Surrogate-model predictions

| compound | method | remark | work of separation [J/m²] |
|---|---|---|---|
| MnPd(001)/cubic GeTe(100) | ML-predicted r²SCAN+rVV10 | this method failed a lab check: work of separation | 2.42 |
| Fm-3m Co2MnSi(110) on Pnma Ca3SiO(100) | ML-predicted r²SCAN+rVV10 | this method failed a lab check: work of separation | 1.64 |
| CoSi(100)/VN(100) | ML-predicted r²SCAN+rVV10 | - | 1.81 |
| P4/nmm BaHBr(001) on Fm-3m NaI(100) | ML-predicted r²SCAN+rVV10 | - | 0.47 |
| TiAl(001)/YTaO4(010) | ML-predicted r²SCAN+rVV10 | this method failed a lab check: work of separation | 2.04 |
| FePt(101)/WSi2(110) | ML-predicted r²SCAN+rVV10 | - | 4.03 |
| Pt2Ge(10-10)/MgAg(110) | ML-predicted r²SCAN+rVV10 | - | 2.77 |
| Ti(10-10)/Ca(110) | ML-predicted r²SCAN+rVV10 | - | 1.9 |